Estimates, from a fitted model

ML-estimated volume per atom [Å^3]:
Cs₂SrNi₂C₈N₈ is 18.59
Ga0.9866Ta0.4539As0.0395Nb0.5Cr0.02O4 is 11.29
Ba₅Dy₈Ni₄Te₂₁ is 31.0
Cs₂H₃IBr₂C₁₀Cl₂ is 20.3
orthorhombic H₄BaC₄S₀.₉₂Se₀.₀₈O₄ (Iba2, orthorhombic) is 11.87
Sr₂As₂Te₃O₁₅ is 13.92
MgAs₂N₁₂S₁₈O₆F₁₂ is 18.22
PdC₃S₃BrN₃F₃ is 17.80
InAsH5NO5 is 10.13
P₀.₁₂As₀.₈₈ is 22.0
Ba4SbPS (I4mm) is 36.8
Tm₂In₅Fe₃ is 19.94
BaIn₀.₁Sn₄.₉ is 29.7
LiNa(NO₃)₂ is 11.22
Ba₂H₆C₄O₄Cl is 12.57
orthorhombic K₃Cu₂I₅S₁₀ (Pnnm, orthorhombic) is 29.5